Rough figures, taken from calculations and perturbed at random

zinc-blende SiGe (space group F4̄3m, cubic), substitutional As on the Si site paired with substitutional As on the Si site (As_Si–As_Si), compositionally ordered alloy by approximate HSE06 (remark: As_Si–As_Si can rearrange into a lower defect) -> pair binding energy (neutral defects, > 0 is attractive) 0.02 eV
monoclinic HfO2 (space group P21/c), Sr on Hf's site next to Sr on Hf's site by approximate HSE06 (remark: the host may rearrange around Sr_Hf–Sr_Hf(-2); the host may rearrange around Sr_Hf(0)) -> pair binding energy ((Sr_Hf-Sr_Hf)′′ formed from Sr_Hf′′ + Sr_Hf×, > 0 is attractive) 1.3 eV
rhombohedral AlLaO₃ (space group R3̄c, rhombohedral), substitutional Sr on the La site paired with substitutional Ca on the La site (Sr_La–Ca_La) by approximate HSE06 -> pair binding energy ((Ca_La-Sr_La)× formed from Ca_La× + Sr_La×, > 0 is attractive) 0.33 eV
diamond cubic Si (space group Fd3̄m, cubic), H at an interstitial site paired with Sn at a substitutional site (Hᵢ–Sn_Si) by approximate HSE06 -> pair binding energy (EF at midgap, > 0 is attractive) -0.03 eV
α-GaN, substitutional P on the N site paired with substitutional F on the N site (P_N–F_N) by approximate HSE06 -> pair binding energy (EF at the VBM, > 0 is attractive) -0.31 eV
4H-SiC, C-site vacancy paired with substitutional Ti on the Si site (V_C–Ti_Si) by approximate HSE06 -> pair binding energy ((Ti_Si-V_C)•• formed from Ti_Si× + V_C••, > 0 is attractive) 0.82 eV
α-Al₂O₃, substitutional Zn on the Al site paired with substitutional Ga on the Al site (Zn_Al–Ga_Al) by approximate HSE06 -> pair binding energy (EF at the VBM, > 0 is attractive) -0.09 eV
2H-WSe₂, Se-site vacancy paired with substitutional Ta on the W site (V_Se–Ta_W) by approximate HSE06 -> pair binding energy ((Ta_W-V_Se)′ formed from Ta_W′ + V_Se×, > 0 is attractive) -0.07 eV
cubic Y₂O₃ (space group Ia3̄, cubic), O interstitial paired with H at an interstitial site (Oᵢ–Hᵢ) by approximate HSE06 -> pair binding energy ((Hᵢ-Oᵢ)′′′ formed from Hᵢ′ + Oᵢ′′, > 0 is attractive) -0.47 eV
monoclinic ZrO₂ (space group P2₁/c, monoclinic), substitutional Y on the Zr site paired with substitutional Cl on the O site (Y_Zr–Cl_O) by approximate HSE06 (remark: the host may rearrange around Cl_O(+3); the host may rearrange around Y_Zr(+1)) -> pair binding energy ((Cl_O-Y_Zr)•••• formed from Cl_O••• + Y_Zr•, > 0 is attractive) 0.29 eV
β-Ga₂O₃ (space group C2/m, monoclinic), Ga interstitial paired with substitutional Mg on the Ga site (Gaᵢ–Mg_Ga) by approximate HSE06 -> pair binding energy ((Mg_Ga-Gaᵢ)•• formed from Mg_Ga′ + Gaᵢ•••, > 0 is attractive) 1.01 eV
cubic CaF₂, substitutional Na on the Ca site paired with substitutional La on the Ca site (Na_Ca–La_Ca) by approximate HSE06 (remark: the host may rearrange around La_Ca–Na_Ca(-2); the host may rearrange around La_Ca(-1)) -> pair binding energy ((La_Ca-Na_Ca)′′ formed from La_Ca′ + Na_Ca′, > 0 is attractive) 0.35 eV
zinc-blende CdTe (space group F4̄3m, cubic), substitutional P on the Te site paired with substitutional Na on the Cd site (P_Te–Na_Cd) by approximate HSE06 (remark: the host may rearrange around Na_Cd–P_Te(+2); the host may rearrange around P_Te(+1)) -> pair binding energy ((Na_Cd-P_Te)•• formed from Na_Cd′ + P_Te• + 2 h⁺, > 0 is attractive) 0.7 eV
HfSiO₄ (space group I4₁/amd, tetragonal), H at an interstitial site paired with substitutional N on the O site (Hᵢ–N_O) by approximate HSE06 -> pair binding energy ((N_O-Hᵢ)× formed from N_O′ + Hᵢ•, > 0 is attractive) 1.82 eV
h-BN, N antisite on the B site paired with a B antisite on the N site (N_B–B_N) by approximate HSE06 (remark: the host may rearrange around N_B(-1)) -> pair binding energy (EF at the CBM, > 0 is attractive) 7.91 eV
cubic GaAs, substitutional Be on the Ga site paired with an As antisite on the Ga site (Be_Ga–As_Ga) by approximate HSE06 -> pair binding energy ((As_Ga-Be_Ga)× formed from As_Ga• + Be_Ga′, > 0 is attractive) 0.28 eV